Surrogate-model predictions

We ran ML-r2SCAN on Fe migration by the interstitial mechanism in SiC in F-43m (3C, charge +1) and found that its migration barrier is 2.56 eV.